Estimates, from a fitted model

Parameter used for V0.67Nb0.33 — ML-estimated Debye temperature: 340 K
yeah DyEu2Ga4 has an ML-estimated Debye temperature Θ_D of 260 K
The ML-estimated Debye temperature of In3Pd takes the value 260 kelvin.
ReSiN: ML-estimated Debye temperature = 605 K
We take the ML-estimated Debye temperature θ_D of TlCeS3 to be 196 K.
Answer: the room-temperature ML-estimated Debye temperature Θ_D of CaGa2Sn is 241 kelvin.
The ML-estimated Debye θ of Ba1.95Sr0.05CuMoO6 is generally given as 354 K.
material=Pd0.2Ir0.8, property=ML-estimated Debye temperature, value=370 K